compound, theory, remark, result
S₆₅Sb₁₈Ge₁₇ glass, ML-HSE, a learned potential made the glass, estimated gap without tail states 2.82 eV
"a-Mg–Si–Ta–O–N (26.8 at.% Mg, 12.8 at.% Si, 3 at.% Ta, 52.9 at.% O and 4.6 at.% N)", ML-HSE, a learned potential made the glass, estimated energy gap including band tails 4.60 eV
Si₀.₅₄Ta₀.₄₆O₁.₇₉N₀.₂₉ glass, ML-r²SCAN, a learned potential made the glass, estimated energy gap including band tails 2.90 eV
amorphous Ge46Se28S26, ML-HSE, a learned potential made the glass, estimated gap without tail states 2.08 eV
amorphous Ge32Sb7Si5S36Te20, ML-r2SCAN+D3, a learned potential made the glass, estimated gap without tail states 1.45 eV
Y₀.₄Si₀.₃₇Ta₀.₂₃O₁.₅₉N₀.₂₂ glass, ML-HSE, a learned potential made the glass, estimated energy gap including band tails 4.40 eV
Se₃₃As₃₁Te₃₀Al₆ glass, ML-HSE, a learned potential made the glass, estimated gap without tail states 1.69 eV
Si₀.₇₃Al₀.₁₉Ti₀.₀₈O₁.₁₆N₀.₅ glass, ML-r²SCAN, a learned potential made the glass, estimated energy gap including band tails 2.19 eV
Te₇₃Ge₁₇Ga₁₀ glass, ML-HSE, a learned potential made the glass, estimated gap without tail states 1.26 eV
amorphous Sb67Al33 oxynitride with 27% N, ML-HSE, a learned potential made the glass, estimated energy gap including band tails 2.85 eV
SiO₂-Y₂O₃-TiO₂ glass (molar ratio 52.6:17:30.4), ML-r²SCAN, a learned potential made the glass, estimated energy gap including band tails 3.34 eV
Al₂O₃-Ta₂O₅ glass (molar ratio 64:36), ML-r²SCAN, a learned potential made the glass, estimated energy gap including band tails 3.86 eV
amorphous Sr48Si43Ti9 oxide, ML-r²SCAN, a learned potential made the glass, estimated energy gap including band tails 3.65 eV
amorphous Si57Sc43 oxide, ML-r²SCAN, a learned potential made the glass, estimated energy gap including band tails 4.30 eV
Se₄₄Ge₃₁Ga₁₅Sc₁₀ glass, ML-HSE, a learned potential made the glass, estimated gap without tail states 2.07 eV
amorphous Si35Ta34Sr31 oxynitride with 8% N, ML-r²SCAN, a learned potential made the glass, estimated energy gap including band tails 3.50 eV
amorphous Mg46Se34Al18La2 oxynitride with 28% N, ML-HSE, a learned potential made the glass, estimated energy gap including band tails 3.73 eV
Sb₆₁Ge₂₅S₁₄ glass, ML-HSE, a learned potential made the glass, estimated gap without tail states 1.27 eV
amorphous Al47Si27Ta16Sc10 oxide, ML-r²SCAN, a learned potential made the glass, estimated energy gap including band tails 4.00 eV
Ge₄₂Sb₃₃S₂₅ glass, ML-r2SCAN+D3, a learned potential made the glass, estimated gap without tail states 1.13 eV
Al₂O₃-La₂O₃-Y₂O₃-GeO₂ glass (molar ratio 45.9:25.2:9:19.8), ML-r²SCAN, a learned potential made the glass, estimated energy gap including band tails 4.13 eV
Si₅₉Sb₃₅Ga₆ glass, ML-HSE, a learned potential made the glass, estimated gap without tail states 1.64 eV
Se₄₃S₃₃Ga₂₄ glass, ML-HSE, a learned potential made the glass, estimated gap without tail states 1.96 eV
Y₀.₅Al₀.₃₃Ti₀.₁₇O₁.₂₅N₀.₂₂ glass, ML-r²SCAN, a learned potential made the glass, estimated energy gap including band tails 2.96 eV
SiO₂-MgO-La₂O₃-TiO₂ glass (molar ratio 86.2:6.2:2.6:5.1), ML-r²SCAN, a learned potential made the glass, estimated energy gap including band tails 3.52 eV
Si₀.₈Sr₀.₁₃Sc₀.₀₇O₁.₆N₀.₁₆ glass, ML-HSE, a learned potential made the glass, estimated energy gap including band tails 4.88 eV
Se₄₅Te₂₄As₁₈Si₁₃ glass, ML-HSE, a learned potential made the glass, estimated gap without tail states 2.00 eV
"a-Si–Ta–O–N (27.1 at.% Si, 7.2 at.% Ta, 52.5 at.% O and 13.1 at.% N)", ML-r²SCAN, a learned potential made the glass, estimated energy gap including band tails 2.61 eV
amorphous Al42Y31Sb22Ta5 oxide, ML-r²SCAN, a learned potential made the glass, estimated energy gap including band tails 3.64 eV
Si₀.₇₉Mg₀.₂₁O₁.₄₄N₀.₂₃ glass, ML-HSE, a learned potential made the glass, estimated energy gap including band tails 4.80 eV
Si₀.₄₁Ta₀.₃₁Al₀.₂₈O₁.₀₅N₀.₆₄ glass, ML-HSE, a learned potential made the glass, estimated energy gap including band tails 3.48 eV
amorphous Ge15As16Se69, ML-r2SCAN+D3, a learned potential made the glass, estimated gap without tail states 1.78 eV